| crystal | symmetry | case | functional | remark | result |
|---|---|---|---|---|---|
| tetragonal Mg$_{4}$Rh$_{3}$Ag | I-42d | - | ML-r²SCAN | - | Drude plasma frequency 4.70 eV |
| orthorhombic Sc$_{6}$NbTe$_{2}$ | Pcca | - | ML-r²SCAN | - | enthalpy of formation -0.60 eV/atom |
| BiSnSbO6 | P-31c | N on O's site | ML-r²SCAN with HSE06 band edges | further charges may be stable | acceptor ionization energy (0/-1) 1.14 eV |
| monoclinic K$_{2}$TiMo$_{3}$O$_{12}$ | C2 | - | ML-r²SCAN | - | G 17.1 GPa |